Formula; Symmetry; Theory; Average phonon frequency ⟨ω⟩ [1/cm]
Hf15SnN16O7; C2/m; ML-r2SCAN meta-GGA; 356
Be6BO6N; R3m; ML-r2SCAN meta-GGA; 662
LuIn2; Cmcm; ML-r2SCAN meta-GGA; 96
Ca3Pd4Zn4; Immm; ML-r2SCAN meta-GGA; 130